Estimates, from a fitted model

Property summary for Pt₃YbB: ML-estimated bulk modulus K, 200 GPa.